Machine-learning estimates, not calculations

Compound & Space group & Case & Theory & Result \\
\hline
theta-Al2O3 & C2/m & Ga on Al's site next to Ge on Al's site & estimated DFT-HSE06 & binding energy (positive if they attract) (Ga_Al(0) + Ge_Al(-1) → Ga_Al–Ge_Al(-1)) 0.03 eV \\
monoclinic HfO$_{2}$ & P2$_{1}$/c & nitrogen-for-oxygen substitution paired with a phosphorus-for-oxygen substitution & surrogate DFT-HSE06 & binding energy (positive if they attract) (N_O(-1) + P_O(+5) → N_O–P_O(+4)) 3.17 eV \\
wurtzite AlN & P6$_{3}$mc & lithium-for-aluminum substitution paired with interstitial carbon & ML-estimated DFT-HSE06 & binding energy (positive if they attract) (Li_Al(-1) + C_i(+2) → Li_Al–C_i(+1)) 3.74 eV \\
bixbyite In$_{2}$O$_{3}$ & Ia-3 & antisite indium on the oxygen sublattice paired with an yttrium-for-indium substitution & ML-estimated DFT-HSE06 & binding energy (positive if they attract) (between neutral defects) 0.16 eV \\
β-Ga$_{2}$O$_{3}$ & C2/m & chlorine-for-oxygen substitution paired with interstitial nitrogen & ML-DFT-HSE06 & binding energy (positive if they attract) (Cl_O(+1) + N_i(+2) → Cl_O–N_i(+3)) -1.49 eV \\
indium gallium zinc oxide InGaZnO$_{4}$ & P2/m & antisite zinc on the gallium sublattice paired with antisite zinc on the indium sublattice, ordered mixed crystal & surrogate DFT-HSE06 & binding energy (positive if they attract) (Zn_Ga(0) + Zn_In(+1) → Zn_Ga–Zn_In(+1)) 0.38 eV \\
4H-SiC & P6$_{3}$mc & titanium-for-silicon substitution paired with a carbon self-interstitial & ML-estimated DFT-HSE06 & binding energy (positive if they attract) (Ti_Si(0) + C_i(+1) → Ti_Si–C_i(+1)) 0.96 eV \\
wurtzite ZnO & P6$_{3}$mc & gallium-for-oxygen substitution paired with a germanium-for-zinc substitution & ML-estimated DFT-HSE06 & binding energy (positive if they attract) (Ga_O(-1) + Ge_Zn(+2) → Ga_O–Ge_Zn(+1)) 2.03 eV \\